ML-DFT (r2SCAN) gives Sr3Bi3Se4N9 [P321, no. 150] (remark: without LO-TO splitting) a highest optical phonon frequency at Γ of 1601 1/cm. ML-hybrid DFT (HSE06) gives amorphous Si77Ta15Y8 oxide (remark: a learned potential made the glass) a predicted bandgap energy with band tails included of 5.4 eV. ML-DFT (r2SCAN) gives Ag in dilute solid solution in fcc elemental gallium an impurity solution energy relative to its pure element of 0.3 eV. ML-r²SCAN+rVV10 with HSE06 band edges predicts that a rhombohedral MoB2(01-12) contact on cubic ZnTe(110) (remark: this method failed a lab check) has an n-type Schottky barrier height of 1.1 eV. ML-r²SCAN with HSE06's shift predicts that a-La19Ge47S34 (remark: a learned potential made the glass; this method failed a lab check) has a predicted E_Tauc of 1.2 eV. ML-r²SCAN+rVV10 predicts that a-Ge36Se54S10 (remark: a learned potential made the glass) has a material density of 4.1 g/cm³. ML-r²SCAN+rVV10 predicts that the Tb3AlS6(110) surface [Cmc21, no. 36] (remark: 4f levels left out) has an ionization potential (IP) of 5.7 eV. ML-r²SCAN+rVV10 with HSE06 band edges gives Ce(001) on an Y2SiO5(001) substrate an n-type Schottky barrier height of 2.0 eV. ML-DFT (r2SCAN) gives HoS2 [P4/nmm, no. 129] a compression modulus of 98 GPa. ML-r²SCAN+rVV10 predicts that a-Mo40B60 (at.%, 2.310 g/cm3) (remark: a learned potential made the glass) has a modulus of elasticity of 303 GPa. ML-DFT (r2SCAN) predicts that HgGa4Sb4Te [P21/c, no. 14] has an enthalpy of formation of -0.2 eV atom⁻¹. ML-HSE06+SOC predicts that GaAs0.375Sb0.625/In0.5Ga0.5As0.9375P0.0625 (substrate: InP(001)) (remark: this method failed a lab check) has a hole barrier from GaAs0.375Sb0.625 into In0.5Ga0.5As0.9375P0.0625 of 0.5 eV. ML-DFT (r2SCAN) predicts that Si2Ni7SeS14 [Cm, no. 8] has a modulus of rigidity (G) of 39 GPa. ML-r²SCAN with HSE06 band edges gives ZrGa2 on AlGaN2(0001) (remark: this method failed a lab check) an n-type Schottky barrier height of 1.6 eV. ML-r²SCAN with HSE06 band edges predicts that ErS on CdSe(0001) (remark: this method failed a lab check; 4f levels left out) has an n-type Schottky barrier height of -0.4 eV. ML-hybrid DFT (HSE06) gives SrMgS2 [Pc, no. 7] a predicted energy band gap of 3.7 eV.